Values estimated by a neural network for possibly hypothetical materials (not calculations).

Calculations on the (001) surface of La2MnPtSi2 (space group P-4m2) with ML-DFT-r2SCAN yield a surface energy of 0.59 J m⁻². Calculations on the (211) surface of Hf3CSb (space group Pm-3m) with ML-DFT-r2SCAN yield a surface energy of 1.25 J m⁻².